# Neural-network predictions for possibly hypothetical materials (not calculations)

TaCu2Si2 in P-3m1 by ML-r2SCAN meta-GGA -> magnetization 0.028 T
P-1 HfZrO4(001) [baddeleyite (001)] on I41/a SrMoO4(001) by ML-r²SCAN+rVV10 with HSE06 band edges -> electron barrier from SrMoO4 into HfZrO4 1.01 eV
AgPtPS2 in Cmc21, at 300 K by ML-r2SCAN meta-GGA -> median mean free path Λ of thermal energy carriers 7.5 nm
CaZn2S2 in I4/mmm, no. 139, (101) face by ML-r2SCAN meta-GGA -> mean of the two principal surface stresses (tension positive) 0.63 N/m
Cu2Na2Te7Br8 in C2/c, no. 15 by ML-r²SCAN + SOC -> spin splitting of the valence band 0.00 meV
Cu2SrNiTe4 in Pmm2 by ML-r²SCAN+rVV10 -> maximum local moment m_max 0.72 μB
CaSnAc2O6 in P21/c by ML-r2SCAN meta-GGA -> ΔEf with SOC -3.12 eV per atom
BaYSn3 in Im-3 by ML-r2SCAN meta-GGA -> imaginary part of the dielectric constant at a wavelength of 633 nm 18.7
HfPd2Mn in P4/mmm, no. 123 by ML-r2SCAN meta-GGA -> modulus of the electron spin polarization P(EF) 28.1 %
BaPdCu2In in Imm2, no. 44 by ML-r2SCAN meta-GGA -> lowest-energy plasmon 10.0 eV
Hf2SiGeO8 in I41/amd, interstitial Hf, in the growth that favours it most by ML-r²SCAN with HSE06 band edges (remark: further charges may be stable) -> formation energy (charge +2, Fermi level at VBM) 1.15 eV
Ca6MnO8 in Fm-3m, no. 225, at 300 K by ML-r²SCAN+U -> median mean free path Λ of thermal energy carriers 55 nm
I-42d CuGaS2(110) on R-3m B6P(10-11) by ML-r²SCAN+rVV10 -> minimum atom–atom distance between film and substrate 1.92 Å
La2TaIr2 in Immm, no. 71 by ML-r2SCAN meta-GGA -> max. atomic-sphere spin moment ms 0.22 μB
Ga2SiO5 in Cmcm, no. 63, at 300 K by ML-r2SCAN meta-GGA -> κL,c 5.2 W/(m·K)
PdSi/AlN (0001) interface by ML-r²SCAN with HSE06 band edges (remark: this method failed a lab check) -> Schottky barrier to the valence band 2.90 eV